Neural-network predictions for possibly hypothetical materials (not calculations)

When ZnIrTe4 (P2/m) is calculated with ML-r2SCAN+rVV10, the opaque-surface solar absorptance α_sol is 47.8 %. We ran ML-r2SCAN on Zn2CoInGa (P4/mmm, #123) and found that its opaque-surface solar absorptance α_sol is 45.1 %. When ScTiAg4Al2 (I4_1/amd, #141) is calculated with ML-r2SCAN, the opaque-surface solar absorptance α_sol is 47.2 %. We ran ML-r2SCAN on V3Co2Pt2 (Cmmm, #65) and found that its opaque-surface solar absorptance α_sol is 35.7 %. When Ga6Au (R-3m, #166) is calculated with ML-r2SCAN, the opaque-surface solar absorptance α_sol is 17.9 %. We ran ML-r2SCAN on CaAg2Zn2 (P4/nmm, #129) and found that its opaque-surface solar absorptance α_sol is 17.5 %. When Zr2AlIn3SiNi (P21/m) is calculated with ML-r2SCAN, the opaque-surface solar absorptance α_sol is 44.3 %. We ran ML-r2SCAN on Ba3Ni6Sb4As2 (Immm, #71) and found that its opaque-surface solar absorptance α_sol is 47.8 %. When Y4PdGa3 (Pmm2) is calculated with ML-r2SCAN, the opaque-surface solar absorptance α_sol is 44.3 %. When Ca2Cu2Al3 (C2/m, #12) is calculated with ML-r2SCAN, the opaque-surface solar absorptance α_sol is 38.1 %. We ran ML-r2SCAN on MgIr2Al2 (P4/nmm, #129) and found that its opaque-surface solar absorptance α_sol is 40.0 %. We ran ML-r2SCAN on CuCoGa2 (P4/mmm, #123) and found that its opaque-surface solar absorptance α_sol is 41.6 %. We ran ML-r2SCAN on Ba2La3Al3Cr3Ag (I-4m2) and found that its opaque-surface solar absorptance α_sol is 45.1 %. When CaPd2Si (Pnma, #62) is calculated with ML-r2SCAN, the opaque-surface solar absorptance α_sol is 45.1 %. When BaSr4Ca3Cu8Sb8 (Pnma, #62) is calculated with ML-r2SCAN, the opaque-surface solar absorptance α_sol is 58.9 %. We ran ML-r2SCAN on ScGe2P2 (P4/nmm, #129) and found that its opaque-surface solar absorptance α_sol is 44.9 %. We ran ML-r2SCAN on Y2NiGe4W (I4/mmm, #139) and found that its opaque-surface solar absorptance α_sol is 45.5 %. When Nb6Rh5Ir (Immm) is calculated with ML-r2SCAN, the opaque-surface solar absorptance α_sol is 33.9 %. We ran ML-r2SCAN on Ba6N5F (C2/m, #12) and found that its opaque-surface solar absorptance α_sol is 72.7 %. We ran ML-r2SCAN on Ti4W2Al3C3 (Amm2) and found that its opaque-surface solar absorptance α_sol is 46.8 %. We ran ML-r2SCAN on Ba2LaHfO6 (I4/m, #87) and found that its opaque-surface solar absorptance α_sol is 83.1 %. When RhCuPd (Pnma) is calculated with ML-r2SCAN, the opaque-surface solar absorptance α_sol is 26.6 %. We ran ML-r2SCAN on Hf2Ru3In (P4/mmm, #123) and found that its opaque-surface solar absorptance α_sol is 50.5 %. We ran ML-r2SCAN on Y3Al3Sn2 (Cmcm) and found that its opaque-surface solar absorptance α_sol is 45.4 %.